# ML estimates for real and hypothetical materials (not first-principles results)

| Crystal | Symmetry | System | Method | Valence band maximum below the vacuum level [eV] |
|---|---|---|---|---|
| tetragonal Pb2TiO4(010) slab | P42/mbc, no. 135 | from the bulk band edges | ML-r2SCAN | 4.67 |
| monoclinic Na2LiNbO4(100) slab | P2/c, no. 13 | from the bulk band edges | ML-r2SCAN | 4.70 |